Approximate values: calculated results with some random noise added.

The approximate r2SCAN (VASP, relaxed) change in electron barrier height (ΔΦ_B,n) for the Ga-doped a-Ti0.50Si0.50/Si contact (sample 14, dopant on Si site 4 in plane 4, with 4 Si neighbors) is about 0.5 eV.
Using approximate HSE06 + spin-orbit coupling, we find that the change in electron barrier height (ΔΦ_B,n) for the Al impurity occupying Si site 1 in the amorphous Ti0.50Si0.50 contact film on Si (sample 6, neighbouring atoms: 2 Ti and 4 Si) is about 0.2 eV.
Next is the Se-doped a-Ti0.50Si0.50/Si contact (sample 19, dopant on Si site 1 in plane 2, with 4 Si neighbors), where approximate HSE06 + spin-orbit coupling puts the change in electron barrier height (ΔΦ_B,n) at -0.31 eV.
For the In-doped a-Mo0.33Si0.67/Si contact (sample 1, dopant on Si site 1 in plane 2, with 4 Si neighbors), the approximate HSE06 + spin-orbit coupling change in electron barrier height (ΔΦ_B,n) is 0.2 eV.
Approximate HSE06 + spin-orbit coupling change in electron barrier height (ΔΦ_B,n) for Ga_Si in the film at the a-Ti0.50Si0.50/Si interface (wide sample 3, site 20, coordination: 6 Ti, 4 Si): about 0.0 eV.
The approximate HSE06 + spin-orbit coupling functional places the change in electron barrier height (ΔΦ_B,n) for B for Si in plane 1 (site 5, with 1 Ti and 4 Si as neighbours) at a contact of amorphous Ti0.50Si0.50 on Si, wide sample 6 at 0.01 eV.
System: the S-doped a-Ti0.50Si0.50/Si contact (wide-cell sample 3, dopant on Si site 1 in plane 2, with 4 Si neighbors); functional: approximate r2SCAN (VASP, relaxed); change in electron barrier height (ΔΦ_B,n): 0.1 eV.
Note on sulfur replacing silicon at site 2 (surrounded by 2 Ti and 3 Si) in atomic plane 1 of sample 13 of an amorphous Ti0.50Si0.50 contact on silicon: change in electron barrier height (ΔΦ_B,n) with approximate r2SCAN (Ansatz, on VASP's structure, force limit: 0.01) is -0.2 eV.
As for boron replacing silicon at site 1 (surrounded by 1 Ti and 4 Si) in atomic plane 1 of sample 23 of an amorphous Ti0.50Si0.50 contact on silicon, the change in electron barrier height (ΔΦ_B,n) with approximate r2SCAN (VASP, relaxed) comes out at about 0.00 eV.
In the approximate r2SCAN (VASP, relaxed, force limit: 0.01) description of phosphorus incorporated on the silicon site surrounded by 1 Ti, 1 Ge and 2 Si (plane 1, site 3) in sample 1 of Si0.5Ge0.5 contacted with amorphous Ti0.50(Si,Ge)0.50, the change in electron barrier height (ΔΦ_B,n) is about -0.28 eV.
Turning to substitutional S on Ge site 2 of plane 1, with 2 Ge and 2 Si nearest neighbors, in sample 7 of an amorphous Ti0.50(Si,Ge)0.50 contact to Si0.5Ge0.5, the approximate r2SCAN (VASP, relaxed) change in electron barrier height (ΔΦ_B,n) amounts to about -0.47 eV.
For In for Ge in plane 2 (site 3, with 2 Ge and 2 Si as neighbours) at a contact of amorphous Ti0.50(Si,Ge)0.50 on Si0.5Ge0.5, sample 1, approximate r2SCAN (Ansatz, unrelaxed) gives the change in electron barrier height (ΔΦ_B,n) as about 0.41 eV.
The table lists the approximate r2SCAN (VASP, relaxed) change in electron barrier height (ΔΦ_B,n) for carbon replacing silicon at site 2 (surrounded by 1 Ti and 4 Si) in atomic plane 1 of sample 3 of an amorphous Ti0.33Si0.67 contact on silicon as about 0.15 eV.
The value we adopt for the approximate r2SCAN (VASP, relaxed) change in electron barrier height (ΔΦ_B,n) of the B-doped a-Ti0.50Si0.50/Si contact (sample 2, dopant on Si site 1 in plane 5, with 4 Si neighbors) is about 0.88 eV.
